# Approximate values from a learned model for real and hypothetical materials (not first-principles results)

crystal; method; remark; formation energy [eV/atom]
amorphous Co77Ti23; ML-r²SCAN; a learned potential made the glass; -0.05